Estimated by a model fitted to DFT

Within ML-DFT (r2SCAN), Se migration by the vacancy mechanism in GeO2 (P3121) (α-quartz, on O's site, paired with a vacancy of O, charge 0) is found to have a migration barrier of 3.47 eV.
Within surrogate hybrid DFT (HSE06), a Ce vacancy defect complexed with a Ce vacancy defect in ceria (CeO$_2$) (Fm-3m) is found to have a binding energy (positive if they attract) (v_Ce(-2) + v_Ce(-2) → v_Ce–v_Ce(-4)) of 0.88 eV.
Within ML-predicted hybrid DFT (HSE06), Bi hopping between interstitial positions in orthorhombic YF$_3$ (Pnma) (q = +1) is found to have a migration barrier of 0.98 eV.
As on Ga's site next to interstitial Na in zinc-blende GaAs (F-43m) was studied in ML-predicted hybrid DFT (HSE06), where its binding energy (positive if they attract) (As_Ga(+2) + Na_i(+1) → As_Ga–Na_i(+3)) equals -0.7 eV.
Within surrogate hybrid DFT (HSE06), a Cr interstitial defect complexed with a Cu-for-Ga substitution in monoclinic Ga$_2$O$_3$ (remark: shallow levels aren't counted) is found to have a transition level above valence band (+2/+1) of 1.44 eV.
Within estimated hybrid DFT (HSE06), C on N's site next to interstitial Fe in Si2N2O (Cmc21) is found to have a binding energy (positive if they attract) (between neutral defects) of 2.4 eV.
A Be interstitial defect complexed with a substitutional B impurity in Ge was studied in ML-predicted hybrid DFT (HSE06) (remark: shallow levels aren't counted), where its transition level below conduction band (+1/-1) equals 0.19 eV.
Within ML-estimated hybrid DFT (HSE06), a Mn interstitial defect complexed with a Li interstitial defect in GaN is found to have a binding energy (positive if they attract) (Fermi level at the valence band's top) of -1.13 eV.
Within ML-predicted hybrid DFT (HSE06), S migration by the vacancy mechanism in Y3Al5O12 (Ia-3d) (garnet, on O's site, paired with a vacancy of O, charge +2) is found to have a migration barrier of 1.7 eV.
Within estimated hybrid DFT (HSE06), a Na-for-Sr substitution complexed with a Fe-for-Ti substitution in tetragonal SrTiO$_3$ (I4/mcm) is found to have a binding energy (positive if they attract) (Fe_Ti(-1) + Na_Sr(-1) → Fe_Ti–Na_Sr(-2)) of -0.14 eV.
Within estimated hybrid DFT (HSE06), a Ti-for-Zr substitution complexed with an Al-for-Zr substitution in tetragonal ZrSiO$_4$ (I4$_1$/amd) is found to have a binding energy (positive if they attract) (Al_Zr(0) + Ti_Zr(0) → Al_Zr–Ti_Zr(0)) of 0.13 eV.
A Zn-for-Y substitution complexed with a Zn-for-Y substitution in cubic Y$_2$O$_3$ was studied in ML-hybrid DFT (HSE06), where its binding energy (positive if they attract) (Zn_Y(0) + Zn_Y(0) → Zn_Y–Zn_Y(0)) equals 1.11 eV.
Within ML-estimated hybrid DFT (HSE06), a Si-for-Cd substitution complexed with a N-for-Te substitution in CdTe (remark: shallow levels aren't counted) is found to have a transition level above valence band (+1/-1) of 1.45 eV.
Zn hopping between interstitial positions in rutile TiO$_2$ (P4$_2$/mnm) (q = 0) was studied in estimated DFT (r2SCAN), where its migration barrier equals 0.67 eV.
Within estimated hybrid DFT (HSE06), a Li interstitial defect complexed with an As-for-Si substitution in α-quartz SiO$_2$ (remark: shallow levels aren't counted) is found to have a transition level below conduction band (+1/0) of 4.93 eV.
Within estimated hybrid DFT (HSE06), Cu on Al's site next to Ti on Al's site in α-Al2O3 (R-3c) (remark: shallow levels aren't counted) is found to have a transition level below conduction band (+2/+1) of 7.94 eV.